# Values estimated by a neural network

## Hf₆Be₂CoNi₃C₂ [Cm]
ML-r²SCAN results
enthalpy of formation: -0.53 eV per atom

## a-Al₂O₃ with a Tc₃Rh overlayer
ML-r²SCAN results
remark: a learned potential made the glass
unrelaxed work of separation: 1.88 J m-2

## monoclinic V₂O₅(001) on top of cubic LaSb(100)
ML-r²SCAN+rVV10 results
remark: this method failed a lab check
separation work: 1.49 J m-2

## CdGaAsSe [R3m], Ni at the Ga position
ML-r²SCAN+rVV10 with HSE06 band edges results
remark: further charges may be stable
acceptor level (0/−) above Ev: 0.46 eV

## hexagonal Pt₂Ge(10-10) on tetragonal InGaP₂(100) [zincblende (110)]
ML-r²SCAN+rVV10 with HSE06 band edges results
remark: this method failed a lab check
n-type Schottky barrier height: 0.95 eV

## Hf₂Ti₃Si [Fmmm]
ML-r²SCAN results
plasma frequency ωp: 2.26 eV

## Cd₂SSe [R3m], Sm at the Cd position
ML-r²SCAN+rVV10 with HSE06 band edges results
remark: further charges may be stable; 4f levels left out
donor level (+/0) above Ev: 1.64 eV

## Pt₂InS₃ (13-3) [Cc]
ML-r²SCAN+rVV10 results
E_surf: 0.77 J m-2

## Ti₂ON₂ [P1]
ML-r²SCAN results
bulk modulus: 228 GPa

## Rb2Li2HfS4 [C2/m], temperature: 300
ML-r²SCAN results
average lattice thermal conductivity κL at 300 K without isotope scattering (Boltzmann transport equation, r2SCAN): 1.80 W/m·K

## Au(001) on YOF(0001) (rhombohedral oxyfluoride structure)
ML-r²SCAN+rVV10 with HSE06 band edges results
n-type Schottky barrier height: 3.90 eV

## Si5C2P4 [P63cm], (10-10) surface
ML-r²SCAN results
IP: 5.33 eV

## Lu₂CaGeO₆ [P2₁/c]
ML-HSE06 results
remark: without LO-TO splitting
top zone-centre optical mode: 700 cm^-1

## Cu(111)/single-layer antimonene contact
ML-r²SCAN+rVV10 results
unrelaxed work of separation W_sep: 1.23 J m-2

## C₁₂H₁₀NiSr₄O₆V₂ [P-1]
ML-r²SCAN+rVV10 results
electron effective mass: 10.9 m_0

## Ga₃InP₄ [P-43m], interstitial P, in the growth that favours it most
ML-r²SCAN with HSE06 band edges results
remark: further charges may be stable
defect formation enthalpy with the Fermi energy at midgap: 3.35 eV